Rough figures, taken from calculations and perturbed at random

Compound	Symmetry	Case	Functional	Remark	Result
ordered zinc-blende InGaAs₂	-	Laᵢ migration, q=+3	approximate r2SCAN meta-GGA	-	migration barrier (within the (0 0 1) plane) 1.15 eV
rhombohedral YOF	-	V_Y-mediated Sn_Y diffusion, q=-2	approximate r2SCAN meta-GGA	-	migration barrier (within the (0 0 1) plane) 3.33 eV
ZrO2	P42/nmc	Al migration by the interstitial mechanism, tetragonal, charge +3	approximate r2SCAN meta-GGA	1 of the search's elastic bands or relaxations gave no result, which could hide a lower path; The r2SCAN search in 96 sites also met a path whose top is at only about 2.1 eV	migration barrier (within the (0 0 1) plane) 3.45 eV
Si3N4	P63/m	Ag migration by the interstitial mechanism, β-phase, charge +1	approximate HSE06 hybrid DFT	-	migration barrier (along [0 0 1]) 0.79 eV
wurtzite BeO	-	Siᵢ migration, q=0	approximate HSE06 hybrid DFT	The test that the top is a first-order saddle didn't settle	migration barrier (within the (0 0 1) plane) 0.62 eV
rhombohedral LaAlO₃	-	Brᵢ migration, q=-1	approximate r2SCAN meta-GGA	-	migration barrier (in all three dimensions) 1.03 eV
bixbyite Sc₂O₃	-	Wᵢ migration, q=+2, unpaired electrons: 2	approximate r2SCAN meta-GGA	-	migration barrier (in all three dimensions) 2.73 eV
InP	F-43m	O migration by the interstitial mechanism, zinc-blende, charge 0	approximate HSE06 hybrid DFT	-	migration barrier (in all three dimensions) 2.26 eV
β-Ga₂O₃	-	Mnᵢ migration, q=+2, unpaired electrons: 5	approximate HSE06 hybrid DFT	-	migration barrier (along [0 1 0]) 0.85 eV
rutile SnO₂	-	V_Sn-mediated Ti_Sn diffusion, q=-4	approximate r2SCAN meta-GGA	-	migration barrier (along [0 0 1]) 3.34 eV
zircon-type ZrSiO₄	-	Pᵢ migration, q=-1	approximate r2SCAN meta-GGA	-	migration barrier (along [0 0 1]) 1.01 eV
bixbyite In₂O₃	-	Moᵢ migration, q=+3, unpaired electrons: 3	approximate r2SCAN meta-GGA	At the lowest form or the saddle a carrier is only weakly bound, and spreads over much of the supercell	migration barrier (in all three dimensions) 2.19 eV
corundum Al₂O₃	-	V_Al-mediated Hf_Al diffusion, q=-2	approximate r2SCAN meta-GGA	-	migration barrier (within the (0 0 1) plane) 2.2 eV
bixbyite Y₂O₃	-	Auᵢ migration, q=+1	approximate r2SCAN meta-GGA	-	migration barrier (in all three dimensions) 0.58 eV
fcc Al	-	V_Al-mediated Sn_Al diffusion	approximate r2SCAN meta-GGA	-	migration barrier (in all three dimensions) 0.59 eV
ZnS	F-43m	Mg migration by the interstitial mechanism, zinc-blende, charge +2	approximate HSE06 hybrid DFT	-	migration barrier (in all three dimensions) 0.91 eV
rock-salt MgO	-	Inᵢ migration, q=+3	approximate r2SCAN meta-GGA	In r2SCAN a form with the displaced host atom further from the guest, or the host further rearranged, lies up to 0.9 eV below the lowest compact form	migration barrier (in all three dimensions) 1.47 eV
hexagonal BN	-	Brᵢ migration, q=+1	approximate r2SCAN meta-GGA	-	migration barrier (within the (0 0 1) plane) 0.33 eV
GaSb	F-43m	Ta migration by the interstitial mechanism, zinc-blende, charge +2, unpaired electrons: 3	approximate r2SCAN meta-GGA	The search reached its limit of time before it had tried every likely hop, so a lower path is likelier than usual; The lowest form's or the saddle's largest moves, in the smaller cell and then in HSE06, add up to over 0.8 Å, so HSE06's value is less sure	migration barrier (in all three dimensions) 1.38 eV
rock-salt TaC	-	V_Ta-mediated Ti_Ta diffusion	approximate r2SCAN meta-GGA	The lowest form has the vacancy as far from the guest as the definition allows, so they may repel, and be kept together only by the definition	migration barrier (in all three dimensions) 4.98 eV
diamond-cubic C	-	V_C-mediated In_C diffusion, q=-2, unpaired electrons: 1	approximate r2SCAN meta-GGA	r2SCAN's barrier changed by -0.86 eV from the smaller supercell to the larger, so it may not be converged in the cell's size	migration barrier (in all three dimensions) 9.98 eV
diamond-cubic Si	-	Clᵢ migration, q=+1	approximate r2SCAN meta-GGA	The program warned of excitonic_instability at the lowest form or on the highest hop, so an electronic state may not be the lowest; At the highest saddle the closed shell isn't the lowest electronic state	migration barrier (in all three dimensions) 2.85 eV
cuprite Cu₂O	-	Sᵢ migration, q=0, unpaired electrons: 2	approximate r2SCAN meta-GGA	-	migration barrier (in all three dimensions) 1.13 eV
wurtzite GaN	-	Agᵢ migration, q=+1	approximate HSE06 hybrid DFT	-	migration barrier (within the (0 0 1) plane) 0.27 eV
WC-type TaN	-	Fᵢ migration	approximate r2SCAN meta-GGA	In r2SCAN a form with the displaced host atom further from the guest, or the host further rearranged, lies up to 1.2 eV below the lowest compact form	migration barrier (along [0 0 1]) 3.81 eV
wurtzite AlN	-	V_Al-mediated Y_Al diffusion, q=-3	approximate r2SCAN meta-GGA	-	migration barrier (within the (0 0 1) plane) 3.02 eV
zinc-blende ZnTe	-	V_Te-mediated As_Te diffusion, q=+1	approximate r2SCAN meta-GGA	-	migration barrier (in all three dimensions) 2.62 eV
rutile TiO₂	-	Nᵢ migration, q=+3	approximate r2SCAN meta-GGA	-	migration barrier (in all three dimensions) 0.78 eV
hexagonal La₂O₃	-	Nᵢ migration, q=+3	approximate r2SCAN meta-GGA	-	migration barrier (within the (0 0 1) plane) 0.51 eV